Machine-learning estimates, not calculations

compound & space group & case & theory & remark & result \\
\hline
monoclinic HfO2 & - & Cu_int^-1 & ML-estimated r2SCAN & - & diffusion barrier 1.99 eV \\
3C-SiC & - & Ge on Si's site next to interstitial Mn & ML-estimated HSE06 & - & charge-conserving binding energy for Ge_Si(0) + Mn_i(0) → Ge_Si–Mn_i(0) -0.06 eV \\
alpha-Al2O3 & R-3c & complex of a Zr atom occupying an Al site and a Li interstitial & surrogate HSE06 & shallow levels aren't counted & ε(+1/0) above the valence band maximum 6.36 eV \\